Calculated results with some random noise added

With approximate hybrid DFT (HSE06), we obtain for Ca on Hf's site next to Sr on Hf's site in monoclinic HfO2 (P21/c) (remark: the host may rearrange around Ca_Hf–Sr_Hf(-1); the host may rearrange around Ca_Hf(0)) a binding energy of the complex (energy released on pairing) for Ca_Hf (q = 0) + Sr_Hf (q = -1) → (Ca_Hf-Sr_Hf) (q = -1) of 1.58 eV.
With approximate hybrid DFT (HSE06), we obtain for the Cl_C-F_i associate in 4H-silicon carbide (P63mc) a binding energy of the complex (energy released on pairing) for EF at the CBM of 0.29 eV.
With approximate hybrid DFT (HSE06), we obtain for the P_S-P_S associate in 2H-molybdenum(IV) sulfide (remark: P_S–P_S(0) has its parts in two layers) a binding energy of the complex (energy released on pairing) for neutral defects of 0.62 eV.
With approximate hybrid DFT (HSE06), we obtain for the S_C-C_i associate in cubic diamond (carbon) a binding energy of the complex (energy released on pairing) for S_C (q = +1) + C_i (q = 0) → (S_C-C_i) (q = +1) of 3.31 eV.